Neural-network predictions for materials that may not exist (not calculations)

According to ML-r2SCAN meta-GGA, barium metatantalate (BaTa2O6) [Pmma] has a predicted Eg of 2.99 eV.